| Crystal | Method | Energy per unit interface area [J m⁻²] |
|---|---|---|
| YRh5 deposited on InGaP2(001) | ML-r2SCAN meta-GGA | -1.48 |
| ScGa2 deposited on InAlAs2(001) | ML-r2SCAN meta-GGA | 0.21 |
| ScNi2Ga deposited on GaN(000-1) | ML-r2SCAN meta-GGA | 0.35 |
| CrB deposited on InP(100) | ML-r2SCAN meta-GGA | 1.72 |
| Ru2B3 deposited on Si(110), with interfacial Al | ML-r2SCAN meta-GGA | 0.66 |
| RhGe deposited on CdS(0001) | ML-r2SCAN meta-GGA | 1.11 |
| Ti3Ir on Ge(111) | ML-r2SCAN meta-GGA | 0.08 |
| PdPb2 deposited on ZnO(0001) | ML-r2SCAN meta-GGA | 1.01 |
| CoSn2 deposited on β-Ga2O3(100) | ML-r2SCAN meta-GGA | 1.03 |
| Nb3Sb deposited on Si(111) | ML-r2SCAN meta-GGA | 0.49 |
| VIr deposited on AlP(001) | ML-r2SCAN meta-GGA | 1.08 |
| VP4 deposited on InAs(100) | ML-r2SCAN meta-GGA | 1.05 |
| Ti2Pd deposited on ZnO(10-10) | ML-r2SCAN meta-GGA | -2.26 |
| Er5Si3 deposited on Si(100), with interfacial W | ML-r2SCAN meta-GGA | 0.72 |
| TaGe2 deposited on AlGaSb2(001) | ML-r2SCAN meta-GGA | 1.20 |
| AuCu3 deposited on InAs(110) | ML-r2SCAN meta-GGA | 0.83 |